Surrogate-model predictions

With ML-estimated r²SCAN+rVV10, we obtain for NbGe2(10-10) [P6_222] on LaZn5(10-10) [P6/mmm] a work of separation of 2.95 J/m². With ML-estimated r²SCAN+rVV10, we obtain for Pnma GeSe(100) on F-43m YNiBi(100) a work of separation of 1.14 J/m². With ML-estimated r²SCAN+rVV10, we obtain for PbTiO3(100) [Pm-3m] on BiI3(01-12) [R-3] a work of separation of 0.33 J/m². Calculations on BN(110) [F-43m] on K2O(110) [Fm-3m] with ML-estimated r²SCAN+rVV10 yield a work of separation of 0.72 J/m². Calculations on Mn3Ga(001) [I4/mmm] on Pd20Te7(01-12) [R-3] with ML-estimated r²SCAN+rVV10 yield a work of separation of 3.29 J/m². With ML-estimated r²SCAN+rVV10, we obtain for Rb2O(111) [Fm-3m] on MoS2(0001) [R3m] a work of separation of 0.41 J/m². Calculations on R-3m CaCN2(11-20) on P-3m1 MgCl2(0001) with ML-estimated r²SCAN+rVV10 yield a work of separation of 0.29 J/m². With ML-estimated r²SCAN+rVV10, we obtain for Ti2N(111) [P4_2/mnm] on Ta5B6(010) [Cmmm] a work of separation of 5.26 J/m². Calculations on MgGeN2(010) [Pna2_1] on ScAl3N4(010) [Cm] [wurtzite (11-20)] with ML-estimated r²SCAN+rVV10 yield a work of separation of 4.26 J/m². With ML-estimated r²SCAN+rVV10, we obtain for CoSi2(110) [Fm-3m] on ScTaO4(110) [P2/c] (remark: this method failed a lab check: work of separation) a work of separation of 1.13 J/m². Calculations on Fm-3m Al(100) on Cmcm BaPd(010) with ML-estimated r²SCAN+rVV10 yield a work of separation of 1.29 J/m². With ML-estimated r²SCAN+rVV10, we obtain for P63/mmc Ti(0001) on P42/n Nb3Si(100) a work of separation of 4.44 J/m².